These calculated values have been blurred a little, so none is exact.

With the approximate HSE06 hybrid DFT functional, the pair binding energy for neutral pair from neutral constituents (positive = bound) for substitutional magnesium on the gallium site neighboring substitutional phosphorus on the nitrogen site in wurtzite GaN (P63mc, #186) (remark: Mg_Ga–P_N can rearrange into a lower defect) works out to about 0.45 eV.
For the metastable double acceptor level (-1/-2) below E_c of F on O's site next to N on O's site in hexagonal La2O3 (P-3m1), approximate HSE06 hybrid DFT yields about 0.31 eV.
In the case of V_Ga-mediated Be_Ga diffusion in β-Ga2O3 (q=-4) (remark: The guest and the vacancy have formal charges of one sign, so they may repel, and be kept together only by the definition), the maximum saddle-point energy of jumps in which the solute moves from approximate r2SCAN meta-GGA is 1.74 eV.
Going by approximate HSE06 hybrid DFT, the acceptor level (0/-1) below E_c for substitutional nitrogen on the sulfur site in tungstenite (WS2) (P63/mmc, #194) should be 1.4 eV.
In the case of the CdS(10-10)/Ca interface (remark: this method failed a lab check: a barrier's change between two contacts on one III–V crystal; this method failed a lab check: a barrier's change between two nitrides or other such compounds on Si or Ge), the n-type Schottky barrier from approximate r2SCAN with HSE06 band edges is about -0.5 eV.
Property: metastable double acceptor level (-1/-2) below E_c; system: F on O's site next to Mg on Al's site in θ-Al2O3 (C2/m); approximate HSE06 hybrid DFT value: 0.62 eV.
Here the segregation energy from bulk Si0.75Ge0.25 for Br in an interfacial interstitial site of the Si0.75Ge0.25/Si(001) heterostructure (2D concentration of 0.84×10¹⁴ atoms per cm²) (remark: the alloy is an ordered stand-in) is given by approximate r2SCAN meta-GGA as 0.0 eV.
System: substitutional carbon on the oxygen site neighboring substitutional carbon on the oxygen site in monoclinic ZrO2 (P21/c, #14) (remark: a level of C_O–C_O may be missing); functional: approximate HSE06 hybrid DFT; metastable acceptor level (0/-1) above E_v: 4.16 eV.
Checked the approximate r2SCAN (VASP, relaxed, k points: 4) segregation energy with respect to a bulk site for a-Ti0.33(Si,Ge)0.67/Si0.5Ge0.5 (contact sample 3, dopant: As on Ge, plane 2, site 3, NN: 1 Ge, 3 Si) and got -0.77 eV.
For Se in place of P at the interface of In0.5Al0.5P on In0.5Ga0.5P(001) (1.55×10¹⁴ per cm²), the approximate r2SCAN meta-GGA segregation energy from bulk In0.5Al0.5P is -0.01 eV.
Checked the approximate HSE06 hybrid DFT metastable double acceptor level (-1/-2) above E_v for substitutional aluminum on the silicon site neighboring an interstitial potassium atom in α-quartz SiO2 (remark: the host may rearrange around Al_Si–K_i(-2); some electrons of Al_Si–K_i(-2) may be the host's own) and got 6.05 eV.
We consider Ge on Si's site next to Ti on Si's site in beta-Si3N4 (P63/m) (remark: Ge_Si–Ti_Si(-3) has rearranged away from the named sites; some electrons of Ge_Si–Ti_Si(-3) may be the host's own), for which the approximate HSE06 hybrid DFT metastable triple acceptor level (-2/-3) below E_c is about 1.70 eV.
With the approximate HSE06 hybrid DFT functional, the segregation energy from bulk In0.25Ga0.75N for interfacial Sc occupying Ga or In lattice sites in the In0.25Ga0.75N/GaN(0001) heterostructure (2D concentration of 2.85×10¹⁴ atoms per cm²) (remark: a nearly equal site gives another shift) works out to about 0.01 eV.
